| compound | space group | functional | σ_abs/V for a small spherical nanoparticle in water at λ = 400–700 nm [μm²/μm³] |
|---|---|---|---|
| V6InSn | Pm-3 | ML-r2SCAN | 10.8 |
| Ag4Al8PtZn8 | P2/m | ML-r2SCAN | 8.88 |
| Ac4LaPt4 | C2/m | ML-r2SCAN | 28.8 |
| Al4Ba2Cu6Pd5 | P4/mmm | ML-r2SCAN | 26.4 |
| C3Si3Ta2V4 | C2/c | ML-r2SCAN | 14.1 |
| Li4NTe2 | I4/mmm | ML-r²SCAN+rVV10 | 8.35 |
| Co16Ni13 | I-43m | ML-r2SCAN | 13.0 |
| InNaPd3Sn | P3m1 | ML-r2SCAN | 30.7 |